Surrogate-model predictions

compound, space group, case, functional, result
SiC, F-43m, "Zn_int, q = 0, 3C", estimated HSE06, rate-limiting migration barrier 1.65 eV
quartz-type GeO2, -, "Nb interstitial, q = +5", ML-estimated r2SCAN, activation energy for migration 1.44 eV